LuCr6Si2S2 (P-6) by ML-DFT (r2SCAN) → optical dielectric constant (imaginary part, 633 nm) 19.5
rhombohedral Mg2AlIn2Pd2 intermetallic (R-3m) by ML-DFT (r2SCAN) → optical dielectric constant (imaginary part, 633 nm) 15.1
rhombohedral ZnIn4SnSe8 (zinc indium tin selenide) (R3m) by ML-r²SCAN+rVV10 → optical dielectric constant (imaginary part, 633 nm) 1.9
Ca3Zn2Ga4Ir2 (I-43m) by ML-DFT (r2SCAN) → optical dielectric constant (imaginary part, 633 nm) 16.4
CuAgRu5 (P4/mmm) by ML-DFT (r2SCAN) → optical dielectric constant (imaginary part, 633 nm) 38.4
trigonal CaY2 intermetallic (P-3m1) by ML-DFT (r2SCAN) → optical dielectric constant (imaginary part, 633 nm) 14.8
hexagonal La8Zn40Pd3Au21 intermetallic (P-6m2) by ML-DFT (r2SCAN) → optical dielectric constant (imaginary part, 633 nm) 16.6
trigonal Zr28ZnCo7Ni7As15 (P-31m) by ML-DFT (r2SCAN) → optical dielectric constant (imaginary part, 633 nm) 18.2